{"compound": "a-Ta₀.₆₈Pb₀.₃₂O₂.₀₂", "method": "ML-r²SCAN+rVV10", "remark": "a learned potential made the glass", "mass density ρm [g/cm3]": 7.91}
{"compound": "Fm-3m Au(111) on R-3m TlBiTe2(0001)", "method": "ML-r²SCAN+rVV10 with HSE06 band edges", "remark": "this method failed a lab check", "electron barrier height [eV]": -0.18}
{"compound": "Na2MgSi", "space_group": "P63/mmc", "system": "(11-20) surface", "method": "ML-r2SCAN meta-GGA", "hydrogen adsorption energy calculated with the r²SCAN functional [eV]": -0.25}
{"compound": "β-Al0.25In0.25Ga1.5O3/β-Al0.75Ga1.25O3 on β-Al0.25Ga1.75O3(010)", "method": "an ML model of a dielectric-dependent hybrid with spin–orbit coupling", "remark": "this method failed a lab check", "ΔEv (first layer relative to the second layer) [eV]": 0.00}
{"compound": "HoHf2Al7Ni2Pd", "space_group": "Pnma", "method": "ML-r2SCAN meta-GGA", "bulk modulus B0 [GPa]": 129}
{"compound": "Ir₃Sb (10-12) surface", "space_group": "P6₃cm", "method": "ML-r²SCAN+rVV10", "γ_surf [J/m2]": 1.84}
{"compound": "TaTmC₂", "space_group": "R-3m", "method": "ML-r2SCAN meta-GGA", "resistivity ρ at 300 K [uOhm cm]": 25.7}
{"compound": "a-HfTiZrOxNy (Hf:Ti:Zr = 60:35:5, O:N = 50:50)", "method": "ML-r²SCAN+rVV10", "remark": "a learned potential made the glass", "mass density ρm [g/cm3]": 7.97}
{"compound": "GaZn₄Cu₂", "space_group": "Cmmm", "method": "ML-r2SCAN meta-GGA", "Drude plasma energy ħΩ_p [eV]": 7.24}
{"compound": "Al₂Co₂LaB (001) surface", "space_group": "P4/mmm", "method": "ML-RPBE", "E_ads(N) from RPBE [eV]": -1.55}
{"compound": "Cu₂Nb₂B", "space_group": "P-1", "method": "ML-r2SCAN meta-GGA", "resistivity ρ at 300 K [uOhm cm]": 37.9}
{"compound": "Ti₃Mg₄N₄ (0001) surface", "space_group": "P-3m1", "method": "an ML model of the study of adsorption in HSE06 (starting from r²SCAN's structures)", "ΔE_ads(OH) at the HSE06 level [eV]": -1.96}